Formula & Space group & Case & Method & Remark & Result \\
\hline
ordered CrSb0.5P0.5 & Pmn2_1, no. 31 & - & ML-r²SCAN & - & shear modulus 58 GPa \\
NiAl8Ge & P4/mmm, no. 123 & - & ML-r²SCAN & - & plasma frequency 8.02 eV \\
crystalline RuWC2 gate on amorphous ZrO2 & - & - & ML-r²SCAN & a learned potential made the glass; this method failed a lab check & effective work function 4.33 eV \\
body-centered cubic Nb & - & Se in dilute solid solution & ML-r²SCAN & - & heat of solution from its element -0.81 eV \\